Approximate values from a learned model for real and hypothetical materials (not first-principles results)

Calculations on monoclinic MgTa2O3(PO4)2 [#15] with ML-r²SCAN yield a reflectance below the gap of 0.087.
Calculations on monoclinic CdCrB3O7 [#9] with ML-r2SCAN+U and HSE06 yield a reflectance below the gap of 0.095.